ML estimates for real and hypothetical materials

We ran ML-DFT-r2SCAN on Au1 K1 O2 [Cmcm, orthorhombic] (at 300 K) and found that its lattice thermal conductivity is 5.8 W/(m K).
We ran ML-DFT-r2SCAN on Hg2 S3 Zn1 [Imm2, orthorhombic] (at 300 K) and found that its lattice thermal conductivity is 0.89 W/(m K).
We ran ML-DFT-r2SCAN on Nb4 O16 Sm1 Y3 [Pbcn, orthorhombic] (at 300 K) and found that its lattice thermal conductivity is 3.21 W/(m K).
When Sn2TeS [Pmn21] (at 300 K) is calculated with ML-r2SCAN+rVV10, the lattice thermal conductivity is 1.22 W/(m K).
We ran ML-r2SCAN+rVV10 on Sn2SeO [Pmn21] (at 300 K) and found that its lattice thermal conductivity is 2.48 W/(m K).
When BaIn2GeS6 [P1] (at 300 K) is calculated with ML-DFT-r2SCAN, the lattice thermal conductivity is 0.65 W/(m K).
When La4 Ni3 O6 Se12 Ti3 Y2 [P2₁/c, monoclinic] (at 300 K) is calculated with ML-r2SCAN+U, the lattice thermal conductivity is 1.71 W/(m K).
We ran ML-DFT-r2SCAN on Al2 Be1 P4 Sn1 [I4̄, tetragonal] (at 300 K) and found that its lattice thermal conductivity is 37 W/(m K).